Provenance: each value below was estimated by a machine-learned model emulating the named method, and none was calculated or measured. Some random noise has been added.

What does ML-hybrid DFT (HSE06) give for the interstitial-to-cluster binding energy of Cl at an interstitial site bound to a monovacancy with one Se substituted in its first shell in Si (silicon) (remark: all defects neutral)? 3.8 eV.
For reference, the ML-hybrid DFT (HSE06) pairing energy (neutral pair from neutral constituents, positive if bound) for interstitial Na next to interstitial Nb in zinc-blende SiGe (F-43m, an ordered alloy) is 1.3 eV.
ML-hybrid DFT (HSE06) E_b (neutral pair from neutral constituents, positive = bound) for the Sr-Ta pair (Sr_Ge–Ta_i) in α-Ge: 2.0 eV.
The value we adopt for the ML-hybrid DFT (HSE06) interstitial trapping energy of the dopant-decorated vacancy GaV in diamond-cubic Ge (No. 227) with the Pd interstitial attached (remark: all defects neutral) is 3.3 eV.
Question: For V_Ge-Ca_Si in zinc-blende SiGe (F-43m, an ordered alloy), what is the pair binding energy (positive = bound) for neutral defects in ML-hybrid DFT (HSE06)? Answer: about 2.69 eV.
Next is a Li–S defect pair (Li_Si–Sᵢ) in zinc-blende SiGe (#216, an ordered alloy), where ML-hybrid DFT (HSE06) puts the complex binding energy (positive if bound) for neutral defects at 2.2 eV.
The ML-hybrid DFT (HSE06) binding energy of the added interstitial for a single Mo interstitial trapped by a complex of one vacancy and one C on adjoining lattice sites in diamond cubic Si (Fd-3m) (remark: all defects neutral) is about 4.0 eV.
System: a defect pair of substitutional arsenic and substitutional magnesium in Ge; functional: ML-hybrid DFT (HSE06); binding energy (positive if they attract) (between neutral defects): 1.93 eV.
Estimated association energy (neutral pair from neutral constituents, isolated defects minus complex) for Ca on Ge's site next to P on Ge's site in zinc-blende SiGe (F-43m, an ordered alloy) (ML-hybrid DFT (HSE06)): about 1.5 eV.
The ML-hybrid DFT (HSE06) E_bind (neutral defects, > 0 is attractive) for the Bi_Ge–Mn_i complex in α-germanium is 0.3 eV.
